Estimates for ideal, clean interfaces

| compound | method | remark | interfacial work of separation [J/m2] |
|---|---|---|---|
| Fm-3m VN(100) on P6/mmm YbSi2(10-11) | ML-predicted r2SCAN+rVV10 | - | 1.34 |
| film of hexagonal CdS(0001)B on ZnTe(111)B | ML-predicted r2SCAN+rVV10 | - | 0.59 |
| film of Re(0001) on SrGa$_{2}$Te$_{4}$(010) | ML-predicted r2SCAN+rVV10 | this method failed a lab check: work of separation | 0.97 |
| interface between Pt$_{3}$Sn(111) and TaN-terminated Ta$_{2}$N(10−11) | ML-predicted r2SCAN+rVV10 | this method has passed no lab check, and failed one on pairs that react | 3.1 |
| film of V$_{2}$C(111) on Ni$_{2}$In$_{3}$(10-10) | ML-predicted r2SCAN+rVV10 | - | 3.18 |
| film of Ti$_{3}$AlC(100) on Rb$_{2}$P$_{3}$(111) | ML-predicted r2SCAN+rVV10 | this method failed a lab check: work of separation | 1.56 |
| film of CeO$_{2}$(110) on tetragonal PbTiO$_{3}$(100) | ML-predicted r2SCAN+rVV10 | - | 1.88 |
| film of Nb$_{3}$B$_{2}$(100) on rhombohedral CuAlO$_{2}$(01-12) | ML-predicted r2SCAN+rVV10 | this method failed a lab check: work of separation | 1.89 |
| film of TiN(100) on BaAgP(0001) | ML-predicted r2SCAN+rVV10 | this method failed a lab check: work of separation | 0.44 |
| film of Co$_{2}$FeAl(110) on Cu$_{3}$TaTe$_{4}$(100) | ML-predicted r2SCAN+rVV10 | this method failed a lab check: work of separation | 1.16 |
| film of Ti$_{3}$AlC(100) on MoC(11-20) | ML-predicted r2SCAN+rVV10 | - | 4.19 |
| film of Ti$_{9}$Se$_{2}$(100) on ZrTe$_{2}$(0001) | ML-predicted r2SCAN+rVV10 | - | 1.83 |